Machine-learning estimates, not calculations

Calculations on a perovskite Ti3AlC(110)/L10 NbIr(100) junction with ML-estimated r2SCAN+rVV10 yield a work of interfacial separation of 5.7 J m-2. With ML-estimated r2SCAN+rVV10, we obtain for a trigonal Ti6O(0001)/trigonal AlPO4(0001) junction (remark: this method failed a lab check: work of separation) a work of interfacial separation of 2.44 J m-2. Calculations on TaN-ended Ta2N(−12−11) with a La(001) overlayer with ML-estimated r2SCAN+rVV10 (remark: this method has passed no lab check, and failed one on pairs that react) yield a work of separation (WoS) of 2.59 J m-2. Calculations on a rhombohedral PdCoO2(01-12)/orthorhombic LaYO3(001) junction with ML-estimated r2SCAN+rVV10 (remark: this method failed a lab check: work of separation) yield a work of interfacial separation of 1.73 J m-2. Calculations on P63/mmc Mo2GaC(0001) on I4/mcm Co2B(211) with ML-estimated r2SCAN+rVV10 yield a work of interfacial separation of 5.47 J m-2. With ML-estimated r2SCAN+rVV10, we obtain for a cubic YPt3(100)/fcc Al(111) junction a work of interfacial separation of 4.46 J m-2. Calculations on a rhombohedral Bi4Se3(0001)/tetragonal CrO2(101) junction with ML-estimated r2SCAN+rVV10 yield a work of interfacial separation of 0.65 J m-2. With ML-estimated r2SCAN+rVV10, we obtain for a monoclinic BiVO4(010)/rhombohedral BaTiF6(10-10) junction a work of interfacial separation of 0.44 J m-2. Calculations on I4/mcm Mo2B(101) on P63/mmc MoSe2(0001) with ML-estimated r2SCAN+rVV10 (remark: this method failed a lab check: work of separation) yield a work of interfacial separation of 1.36 J m-2. Calculations on a monoclinic Pt5Se4(001)/cubic LaRu2(110) junction with ML-estimated r2SCAN+rVV10 yield a work of interfacial separation of 2.76 J m-2. Calculations on a D022 NbGa3(112)/rhombohedral SrSn2As2(0001) junction with ML-estimated r2SCAN+rVV10 yield a work of interfacial separation of 1.17 J m-2. Calculations on a hexagonal TaB2(10-12)/cubic K2O(110) junction with ML-estimated r2SCAN+rVV10 (remark: this method failed a lab check: work of separation) yield a work of interfacial separation of 2.14 J m-2. Calculations on a cubic LaZn(100)/cubic GaSb(100) junction with ML-estimated r2SCAN+rVV10 (remark: this method failed a lab check: work of separation) yield a work of interfacial separation of 2.11 J m-2. With ML-estimated r2SCAN+rVV10, we obtain for Pm-3n Mo3Si(110) on Fm-3m LiBr(100) (remark: this method failed a lab check: work of separation) a work of interfacial separation of 0.78 J m-2. Calculations on a C15 YRh2(100)/ZrSi2-type HfGe2(001) junction with ML-estimated r2SCAN+rVV10 yield a work of interfacial separation of 3.33 J m-2. Calculations on I4/mmm Ba2SnO4(001) on F-43m YNiBi(100) with ML-estimated r2SCAN+rVV10 yield a work of interfacial separation of 0.78 J m-2. With ML-estimated r2SCAN+rVV10, we obtain for IrSi(011) with a TiN(001) overlayer (remark: this method has passed no lab check, and failed one on pairs that react) a work of separation (WoS) of 2.09 J m-2. With ML-estimated r2SCAN+rVV10, we obtain for a cubic YZn(100)/monoclinic TaAs2(20-1) junction a work of interfacial separation of 3.35 J m-2. Calculations on Fm-3m Rh(111) on Pm-3m CoGa(111) with ML-estimated r2SCAN+rVV10 yield a work of interfacial separation of 4.34 J m-2. With ML-estimated r2SCAN+rVV10, we obtain for Os(0001) on Ta-ended Ta2N(10−11) (ε-Fe2N structure) (remark: this method has passed no lab check, and failed one on pairs that react) a work of separation (WoS) of 5.55 J m-2. Calculations on I4/mmm ZrAl3(001) on Pa-3 MgSe2(100) with ML-estimated r2SCAN+rVV10 (remark: this method failed a lab check: work of separation) yield a work of interfacial separation of 1.81 J m-2. With ML-estimated r2SCAN+rVV10, we obtain for a hexagonal Zr5Ge3(10-10)/fcc Ag(100) junction a work of interfacial separation of 2.6 J m-2. With ML-estimated r2SCAN+rVV10, we obtain for a hexagonal Sc5Ge3(10-10)/cubic MgAl2O4(110) junction (remark: this method failed a lab check: work of separation) a work of interfacial separation of 2.5 J m-2. With ML-estimated r2SCAN+rVV10, we obtain for a C15 YPt2(110)/cubic Rb2S(110) junction (remark: this method failed a lab check: work of separation) a work of interfacial separation of 1.09 J m-2.